Task: estimate the ML-r2SCAN and r2SCAN+rVV10 result for tetragonal La2TeO2 in P-4m2.
Answer: high-frequency dielectric constant 6.06

Q: What does ML-r²SCAN give for cubic Ba2PdThO6 in Fm-3m?
A: The r2SCAN-calculated ε_inf is 5.62.

Q: What does ML-HSEsol give for MgAl2TeSe3 in P1?
A: The high-frequency dielectric constant is 5.34.

Task: estimate the ML-HSE06, on the structure from r2SCAN result for rhombohedral Sr3Lu4Tl8Hg6O27 in R3.
Answer: high-frequency dielectric constant (HSE06) 5.15

Task: estimate the ML-r2SCAN and r2SCAN+rVV10 result for monoclinic CeAcN2I in P21/m.
Answer: high-frequency dielectric constant 6.49

Task: estimate the ML-r²SCAN result for Al2(TaSe4)(SeH)3 in C2/m.
Answer: high-frequency dielectric constant 5.98

Q: What does ML-r²SCAN give for cubic ZnC2 in F-43m?
A: The r2SCAN-calculated ε_inf is 4.26.

Q: What does ML-HSE06 give for orthorhombic Ag2MoO4 in Fddd?
A: The high-frequency dielectric constant is 4.04.

Task: estimate the ML-HSE06 result for triclinic HfMg4MnMo2O12 in P-1.
Answer: high-frequency dielectric constant 4.81

Task: estimate the ML-r²SCAN result for gamma-CaCl2·4H2O.
Answer: r2SCAN-calculated ε_inf 2.44

Q: What does ML-r2SCAN and r2SCAN+rVV10 give for monoclinic Tl2CeSe3 in P21/m?
A: The high-frequency dielectric constant is 9.7.

Task: estimate the ML-r²SCAN result for tetragonal Cs7Na7GaAsSe8 in P4/nmm.
Answer: r2SCAN-calculated ε_inf 4.09